Estimates for ideal, clean interfaces

1. SrPd2(100) [Fd-3m] covered by Hf3AlN(001) [Cmcm]: ML-predicted r2SCAN+rVV10 work of separation 3.03 J/m²
2. TaNi2(001) [I4/mmm] covered by Ta5N6(0001) [P6_3/mcm]: ML-predicted r2SCAN+rVV10 work of separation 2.85 J/m²
3. ZrTe2(0001) [P-3m1] covered by Sn(110) [I4_1/amd]: ML-predicted r2SCAN+rVV10 work of separation 0.41 J/m²
4. Pnma PtSi(100) on P63mc PbI2(0001): ML-predicted r2SCAN+rVV10 (remark: this method failed a lab check: work of separation) work of separation 0.3 J/m²
5. Fe2B(001) [I4/mcm] covered by YB4(001) [P4/mbm]: ML-predicted r2SCAN+rVV10 work of separation 4.64 J/m²
6. Cu2ZnGeS4(001) [I-42m] covered by NbPd3(001) [I4/mmm]: ML-predicted r2SCAN+rVV10 (remark: this method failed a lab check: work of separation) work of separation 2.25 J/m²
7. Tc(0001) [P6_3/mmc] covered by Ag(111) [Fm-3m]: ML-predicted r2SCAN+rVV10 work of separation 3.09 J/m²
8. Fd-3m MgAl2O4(110) on P-4m2 Ga2AsP(112) [zincblende (110)]: ML-predicted r2SCAN+rVV10 work of separation 1.16 J/m²
9. Ta2C(0001) [P-3m1] covered by Tb(10-11) [P6_3/mmc]: ML-predicted r2SCAN+rVV10 work of separation 3.21 J/m²
10. Bi2S3(100) [Pnma] covered by PtP2(110) [Pa-3]: ML-predicted r2SCAN+rVV10 work of separation 0.69 J/m²
11. Hf(0001) on HfGeO4(112) (scheelite structure): ML-predicted r2SCAN+rVV10 (remark: this method failed a lab check: a work of adhesion's change between two substrates) work of separation 3.42 J/m²
12. Ca3SnO(110) [Pm-3m] covered by YVO4(100) [I4_1/amd]: ML-predicted r2SCAN+rVV10 work of separation 1 J/m²
13. BiGaO3(001) [Pcca] covered by Hf3Ge(110) [P4_2/n]: ML-predicted r2SCAN+rVV10 (remark: this method failed a lab check: work of separation) work of separation 3.52 J/m²
14. CaMg2N2(0001) [P-3m1] covered by Be2C(111) [Fm-3m]: ML-predicted r2SCAN+rVV10 work of separation 0.75 J/m²
15. BaBiO3(10-1) [C2/m] covered by HfO2(110) [Fm-3m]: ML-predicted r2SCAN+rVV10 work of separation 2.04 J/m²
16. YCuS2(001) [Pnma] covered by CoAl(111) [Pm-3m]: ML-predicted r2SCAN+rVV10 (remark: this method failed a lab check: work of separation) work of separation 1.6 J/m²
17. Pt3Sn(111) bonded to SrO(001) (rock salt structure): ML-predicted r2SCAN+rVV10 (remark: this method failed a lab check: a work of adhesion's change between two substrates) work of separation 1.05 J/m²
18. CuInTe2(110) [I-42d] covered by Mo(110) [Im-3m]: ML-predicted r2SCAN+rVV10 (remark: this method failed a lab check: work of separation) work of separation 2.19 J/m²
19. KBr(100) [Fm-3m] covered by MgSb2O6(001) [P4_2/mnm]: ML-predicted r2SCAN+rVV10 work of separation 0.86 J/m²
20. Al5C3N(0001) [P6_3/mmc] covered by VH2(111) [Fm-3m]: ML-predicted r2SCAN+rVV10 (remark: this method failed a lab check: work of separation) work of separation 0.82 J/m²
21. Cu2O(110) [Pn-3m] covered by LaGa2(10-11) [P6/mmm]: ML-predicted r2SCAN+rVV10 (remark: this method failed a lab check: work of separation) work of separation 2.45 J/m²
22. I4/mcm CuAl2(211) on Pm-3m CoAl(110): ML-predicted r2SCAN+rVV10 work of separation 3.51 J/m²
23. MoN(11-20) [P6_3mc] covered by SrPd2(111) [Fd-3m]: ML-predicted r2SCAN+rVV10 work of separation 2.68 J/m²
24. YH2(111) [Fm-3m] covered by HoHg(100) [Pm-3m]: ML-predicted r2SCAN+rVV10 work of separation 1.68 J/m²
25. Pm-3n Mo3Si(100) on Fd-3m HfMo2(100): ML-predicted r2SCAN+rVV10 work of separation 5.41 J/m²
26. C2/c Cu6Sn5(001) on Im-3m Li(110): ML-predicted r2SCAN+rVV10 work of separation 1.92 J/m²
27. Im-3m Ta(100) on R-3m Th3N4(0001): ML-predicted r2SCAN+rVV10 (remark: this method failed a lab check: work of separation) work of separation 3.07 J/m²
28. Fd-3m LiGa(110) on I-42d AgInSe2(101): ML-predicted r2SCAN+rVV10 (remark: this method failed a lab check: work of separation) work of separation 1.21 J/m²
29. PdTe(10-10) [P6_3/mmc] covered by Rh(111) [Fm-3m]: ML-predicted r2SCAN+rVV10 work of separation 2.4 J/m²
30. Ti2O(0001) [P-3m1] covered by Cu2SnTe3(101) [Imm2]: ML-predicted r2SCAN+rVV10 work of separation 2.96 J/m²
31. NdSF(001) [P4/nmm] covered by InGaAs2(100) [P-4m2] [zincblende (110)]: ML-predicted r2SCAN+rVV10 work of separation 0.59 J/m²
32. LaBi(100) [Fm-3m] covered by NdTe(100) [Fm-3m]: ML-predicted r2SCAN+rVV10 work of separation 1.35 J/m²